# Values estimated by a neural network

formula	method	remark	interface separation energy [J/m^2]
lanthanum oxysulfide (0001) [P3̄m1] covered by iron diphosphide (010) [Pnnm]	ML-r2SCAN+rVV10	this method failed a lab check	0.88
zinc sulfide (110) [F4̄3m] covered by niobium nitride (100) [Fm3̄m]	ML-r2SCAN+rVV10	this method failed a lab check	0.86
lead(100) [Fm3̄m] covered by silica(001) [P4₁2₁2], lattice match 2	ML-r2SCAN+rVV10	this method failed a lab check	1.27
dimolybdenum nitride (001) [I4₁/amd] covered by silver(110) [Fm3̄m]	ML-r2SCAN+rVV10	this method failed a lab check	2.26
C2/m Ni3Sn4(001) on P-3m1 SnSe2(0001)	ML-r2SCAN+rVV10	this method failed a lab check	0.89
silver aluminum sulfide (101) [I4̄2d] covered by RbTmO₂(101̄1) [R3̄m]	ML-r2SCAN+rVV10	this method failed a lab check	1.13
RbHoS₂(101̄4) [R3̄m] covered by lanthanum oxide (110) [Ia3̄], lattice match 2	ML-r2SCAN+rVV10	this method failed a lab check	1.00
cadmium bromide (0001) [P6₃mc] [4H polytype] covered by ditantalum nitride (101̄0) [P3̄1m]	ML-r2SCAN+rVV10	this method failed a lab check	0.78
Pnma IrGe(001) on P63/mmc Ru(0001)	ML-r2SCAN+rVV10	this method failed a lab check	3.67
MgPdF₆(011̄2) [R3̄] covered by barium sulfide (100) [Fm3̄m]	ML-r2SCAN+rVV10	this method failed a lab check	0.82
copper niobium selenide (100) [P4̄3m] covered by lanthanum monotelluride (100) [Fm3̄m]	ML-r2SCAN+rVV10	this method failed a lab check	1.01
silicon carbide (110) [F4̄3m] covered by niobium nitride (100) [Fm3̄m]	ML-r2SCAN+rVV10	this method failed a lab check	2.67
Pm-3m PrHg(110) on Ccce AuSn4(001)	ML-r2SCAN+rVV10	this method failed a lab check	1.73
R-3m RbDyO2(10-14) on C2/c LaNbO4(110)	ML-r2SCAN+rVV10	this method failed a lab check	1.14
BaCu₂Se₂(001) [Pnma] covered by molybdenum phosphide (0001) [P6̄m2]	ML-r2SCAN+rVV10	this method failed a lab check	2.90
tellurium trioxide (011̄2) [R3̄c] covered by cobalt monosilicide (110) [P2₁3], lattice match 4	ML-r2SCAN+rVV10	this method failed a lab check	4.43
lead selenide (111) [Fm3̄m] covered by zinc hexafluorostannate (011̄2) [R3̄]	ML-r2SCAN+rVV10	this method failed a lab check	0.20
diiron boride (101) [I4/mcm] covered by copper diselenide (010) [Pnnm]	ML-r2SCAN+rVV10	this method failed a lab check	2.16
P63/mmc Ti2AlC(0001) on F-43m LiZnP(110)	ML-r2SCAN+rVV10	this method failed a lab check	2.79
strontium oxide (100) [Fm3̄m] covered by lanthanum(100) [Fm3̄m]	ML-r2SCAN+rVV10	this method failed a lab check	0.80
alumina(100) [C2/m] covered by potassium(110) [Im3̄m]	ML-r2SCAN+rVV10	this method failed a lab check	0.24
P63/mmc Ti(0001) on Pm-3m HoMg(100), fit 4	ML-r2SCAN+rVV10	this method failed a lab check	2.71
Pnma TcP3(100) on R-3m BaGeF6(01-12)	ML-r2SCAN+rVV10	this method failed a lab check	0.36
lutetium pyrosilicate (110) [C2/m] covered by Nb₃Au(110) [Pm3̄n]	ML-r2SCAN+rVV10	this method failed a lab check	1.78